Rough figures, taken from calculations and perturbed at random

cubic BN, silicon on the boron site next to a V_B vacancy / approximate HSE06 / binding energy (positive if they attract) (between neutral defects) 4.95 eV
4H-SiC in P63mc, nearest-neighbour configuration of an empty C lattice site and the F-on-C substitution / approximate HSE06 / neutral-state association energy 2.36 eV
wurtzite GaN in P63mc, Ca on Ga's site next to Sn on Ga's site / approximate HSE06 / +1/0 thermodynamic level (from VBM) 0.22 eV
monoclinic ZrO2, Cl on O's site next to Sc on Zr's site / approximate HSE06 / binding energy (positive if they attract) (Cl_O(0) + Sc_Zr(-1) → Cl_O–Sc_Zr(-1)) 0.92 eV